## BaNaPt4Ge2 (space group P-6m2)
ML-r2SCAN meta-GGA results
worst-axis resistivity scaling figure of merit ρ0 × λ: 131 ×10⁻¹⁶ Ω m²

## Pr₂Sc₂B₄As₃S₁₂ (space group P2₁, no. 4)
ML-r²SCAN+rVV10 and r²SCAN results
binding energy of the hole polaron: 51 meV

## VMn2Pd6 (space group Fmmm)
ML-r2SCAN meta-GGA results
elastic stiffness constant C33: 220 GPa

## V₂O₅·H₂O (space group P1, no. 1)
ML-HSE06 hybrid DFT results
predicted smallest direct gap: 3.50 eV

## Tm4SnS3 (space group I4/mmm), neutral S vacancy
ML-r²SCAN+rVV10 results
remark: 4f moments left out
change in total cell magnetization due to one vacancy: 0.000 μB

## Ti₆Mn₆CoSb₄ (space group P6₃/m, no. 176)
ML-r²SCAN+rVV10 results
elastic stiffness constant C44: 63.8 GPa

## BaSiN₂ (space group Cmce, no. 64), point defect O_N, growth conditions most conducive to defect formation
ML-r²SCAN with HSE06 band edges results
remark: further charges may be stable
E_f(q = 0, EF = E_VBM): 2.09 eV

## Bi2Au3Mn2 (space group R-3m)
ML-r2SCAN meta-GGA results
lowest plasma frequency ωp: 3.78 eV